C18H10F6 [P-1], interstitial K atom, in the growth that favours it most / ML-r2SCAN+rVV10 with HSE06 band edges (remark: further charges may be stable) / formation energy (EF = Eg/2) 2.05 eV
AcCuOS [P2], vacant O site, in the growth that favours it most / ML-r2SCAN with HSE06 band edges (remark: further charges may be stable) / formation energy (EF = Eg/2) 2.94 eV
GaSb [P63mc], O on Sb's site, in the growth that favours it most / ML-r2SCAN+rVV10 with HSE06 band edges (remark: further charges may be stable) / formation energy (EF = Eg/2) 2.54 eV
In4SiSb2Te [I-42m], C on the Sb site, in the growth that favours it most / ML-r2SCAN+rVV10 with HSE06 band edges (remark: further charges may be stable) / formation energy (EF = Eg/2) 2.86 eV
MgTiIrAl [F-43m], Cu on the Al site, in the growth that favours it most / ML-r2SCAN with HSE06 band edges (remark: further charges may be stable) / formation energy (EF = Eg/2) 0.38 eV
zinc gallium selenide (ZnGa2Se4) [I-4], Sb on the Se site, in the growth that favours it most / ML-r2SCAN with HSE06 band edges (remark: further charges may be stable) / formation energy (EF = Eg/2) 1.30 eV
LiAlSiS4 [Pc], Cl on the S site, in the growth that favours it most / ML-r2SCAN with HSE06 band edges (remark: further charges may be stable) / formation energy (EF = Eg/2) 1.21 eV
KNaLiP7 [P-1], Si on P's site, in the growth that favours it most / ML-r2SCAN+rVV10 with HSE06 band edges (remark: further charges may be stable) / formation energy (EF = Eg/2) 1.00 eV
Br4Se3S3 [Pmc21], N on S's site, in the growth that favours it most / ML-r2SCAN+rVV10 with HSE06 band edges (remark: further charges may be stable) / formation energy (EF = Eg/2) 2.95 eV
Ba3FeTa2O9 [P-3m1], Re on the Fe site, in the growth that favours it most / ML-r2SCAN with HSE06 band edges (remark: further charges may be stable) / formation energy (EF = Eg/2) 1.35 eV
Lu4Tl2CuNiS8 [Ccce], vacant Lu site, in the growth that favours it most / ML-r2SCAN+rVV10 with HSE06 band edges (remark: further charges may be stable) / formation energy (EF = Eg/2) 1.06 eV
ZnAl2S4 [I-4], interstitial S, in the growth that favours it most / ML-r2SCAN+rVV10 with HSE06 band edges (remark: further charges may be stable) / formation energy (EF = Eg/2) 1.99 eV
ordered ZnSe0.875S0.125 [F-43m], Rh on the S site / an ML model of the study of a defect (r2SCAN, against HSE06's band edges, with one trapped carrier's self-interaction removed) (remark: further charges may be stable) / E_f(defect) at EF = (EV + EC)/2 for the most favorable chemical potentials 1.87 eV
LuAgO2 [P-42_1m], vacant O site, in the growth that favours it most / ML-r2SCAN+rVV10 with HSE06 band edges (remark: further charges may be stable) / formation energy (EF = Eg/2) 3.26 eV
ErBi2O4Cl [P4/mmm], Mn on the Er site, in the growth that favours it most / ML-r2SCAN with HSE06 band edges (remark: further charges may be stable) / formation energy (EF = Eg/2) 1.17 eV
osmium disulfide (OsS2) [Pnnm], interstitial H atom / an ML model of the study of a defect (r2SCAN, against HSE06's band edges) (remark: further charges may be stable) / E_f(defect) at EF = (EV + EC)/2 for the most favorable chemical potentials 1.77 eV
MgCaSi2P4 [I-4], vacant Mg site, in the growth that favours it most / ML-r2SCAN with HSE06 band edges (remark: further charges may be stable) / formation energy (EF = Eg/2) 1.70 eV
Na6SrAg2Sn7Se13 [I-4], vacant Sn site, in the growth that favours it most / ML-r2SCAN with HSE06 band edges (remark: further charges may be stable) / formation energy (EF = Eg/2) 0.37 eV
PbTiO3 [I4/m], Sb on Ti's site / an ML model of the study of a defect (r2SCAN, against HSE06's band edges) (remark: further charges may be stable) / E_f(defect) at EF = (EV + EC)/2 for the most favorable chemical potentials 0.17 eV
Mg2VN3 [Cmc2_1], Mo on the vanadium site, in the growth that favours it most / ML-r2SCAN with HSE06 band edges (remark: further charges may be stable) / formation energy (EF = Eg/2) -0.02 eV
MgSnAsP [I2_12_12_1], In on the Sn site / an ML model of the study of a defect (r2SCAN+rVV10, against HSE06's band edges) (remark: further charges may be stable) / E_f(defect) at EF = (EV + EC)/2 for the most favorable chemical potentials 0.62 eV
lanthanum tantalate (LaTaO4) [P2_1/c], interstitial F atom / an ML model of the study of a defect (r2SCAN, against HSE06's band edges) (remark: further charges may be stable) / E_f(defect) at EF = (EV + EC)/2 for the most favorable chemical potentials 1.18 eV
MgCd3Te4 [P-4m2], Mg vacancy, in the growth that favours it most / ML-r2SCAN+rVV10 with HSE06 band edges (remark: further charges may be stable) / formation energy (EF = Eg/2) 1.24 eV
AgInTeSe3 [P2_1/m], F on the Se site, in the growth that favours it most / ML-r2SCAN+rVV10 with HSE06 band edges (remark: further charges may be stable) / formation energy (EF = Eg/2) 1.04 eV